Values estimated by a neural network for materials that may not exist (not simulated directly)

ML-r2SCAN predicts that HfSi2O6 (C2) has an energy of formation of -3.21 eV per atom.
ML-r2SCAN+rVV10 predicts that fcc platinum (110) on top of tetragonal AgYTe2 (100), lattice match 2 (remark: this method failed a lab check) has a work of separation of 2.42 J/m².
ML-RPBE gives the (001) surface of Ca2PtIn2 (C2/m) an adsorption energy of H by RPBE of -0.20 eV.
ML-r2SCAN+rVV10 gives tetragonal iron platinum (100) on top of cubic YPt3 (100) (remark: this method failed a lab check) a work of separation of 4.71 J/m².
ML-r2SCAN gives monoclinic Y2WLiSi2C (Cm, monoclinic) an energy of formation of -0.57 eV per atom.
ML-HSE06+D3 predicts that rhombohedral Pb2P2Se6 (R-3, rhombohedral) has a predicted band gap of 1.91 eV.
ML-HSE06 gives Ge_{i} in tetragonal Bi8SnGe5O24 (I-4, tetragonal) (remark: further charges may be stable) a transition level above valence band (+1/0) of 3.10 eV.
ML-r2SCAN gives InAlAs2 (001) covered by LaPb3 an interface energy of -0.10 J/m².